# Values estimated by a neural network for possibly hypothetical materials (not simulated directly)

[ML-r²SCAN+U+rVV10] H2 Mo3 O6 [P2_1/c]: site magnetic moment (max.) = 1.3 Bohr magnetons
[ML-r2SCAN meta-GGA] Fe3 Ni1 Si8 [P4/mmm]: reflectivity at 550 nm = 39 %
[ML-r²SCAN+rVV10] Nb2 S3 Sn3 Ta1 [P4/nmm]: reflectivity at 633 nm = 49 %
[ML-r2SCAN meta-GGA] Pt1 Sb2 Si1 [P3_1]: imaginary permittivity ε″ at 633 nm = 24
[ML-r2SCAN meta-GGA] Bi3 Ca4 O12 Sr1 [C2/m]: max. plasma freq. = 1.9 eV
[ML-r2SCAN meta-GGA] Ca3 Ir3 Zn2 [Cmcm]: volume per atom = 20 Å³/atom
[ML-r2SCAN meta-GGA] Cr2 O6 Sc1 Tc1 [P2_1/c]: magnetic moment per atom = 0.00 μB/atom
[ML-r2SCAN meta-GGA] Ti2Mo3Rh5 [Pmmm]: spin polarization ratio at the Fermi energy (absolute value) = 2 %